These calculated values have been blurred a little, so none is exact.

Method: approximate HSE06; property: migration barrier (in all three dimensions); structure: Na migration by the interstitial mechanism in LiTaO3 (R3c, rhombohedral, charge +1); value: 2.04 eV.
Note that the approximate r²SCAN+rVV10 work of separation for InSe(0001) (P-6m2) covered by body-centered tetragonal In(110) (remark: this method failed a lab check: work of separation) is about 0.7 J/m².
According to approximate r²SCAN (VASP, relaxed, k points: 4), the shift of the electron barrier for sample 22 of the contact of amorphous Ti₀.₅₀(Si,Ge)0.50 on Si₀.₅Ge₀.₅ with Ge replaced by As at plane 5, site 3 (2 Ge and 2 Si neighbours) equals about -0.67 eV.
Using approximate r2SCAN, we find that the segregation energy (from the interior of Al0.25Ga0.75As) for a substitutional Be impurity (Al or Ga site) at the Al₀.₂₅Ga₀.₇₅As/GaAs(001) interface (1.56 x 10^14 cm^-2) is about -0.07 eV.
Question: For O_i at the Si₀.₅Ge₀.₅/Si(001) heterointerface (1.69 x 10^14 cm^-2) (remark: the alloy is an ordered stand-in), what is the shift of the band offsets (Si0.5Ge0.5 less Si) in approximate HSE06? Answer: about 0.06 eV.
When migration of the Mg_Sn–v_Sn pair in rutile tin dioxide (P4₂/mnm, 6- charge state) (remark: r2SCAN's barrier changed by -0.51 eV from the smaller supercell to the larger, so it may not be converged in the cell's size; The guest and the vacancy have formal charges of one sign, so they may repel, and be kept together only by the definition; In r2SCAN a form with the empty site further from the guest, or the host further rearranged, lies up to 1.0 eV below the lowest compact form; In r2SCAN, at the lowest form, a mostly filled level lies 0.35 eV above the host's conduction edge, so with that method's gap the defect may not hold this charge there) is treated with approximate HSE06, the top of the highest hop in which the guest moves is 1.60 eV.
The approximate r2SCAN functional places the upper bound on the migration barrier (in all three dimensions) for N migration by the interstitial mechanism in WS2 (P63/mmc, bulk 2H, charge 0, unpaired electrons: 1) at about 3.0 eV.
Next is S on O's site next to interstitial Li in monoclinic HfO2 (P21/c) (remark: S_O–Li_i(+7) may not be converged; the host may rearrange around S_O–Li_i(+7); a level of S_O–Li_i may be missing), where approximate HSE06 puts the metastable transition level below conduction band (+7/+6) at about 4.6 eV.
For a vacancy of Si next to interstitial Li in α-quartz SiO2 (P3221) (remark: the host may rearrange around v_Si–Li_i(0)), the binding energy (positive if they attract) (v_Si(-1) + Li_i(+1) → v_Si–Li_i(0)) at the approximate r2SCAN level of theory is 2.64 eV.
The lowest energy found relative to the nearest pair (charge -1, 4.71 Å apart) that approximate r2SCAN assigns to a boron substitutional adjacent to a silicon substitutional (B_Ge–Si_Ge) in Ge (germanium) is about 0.0 eV.
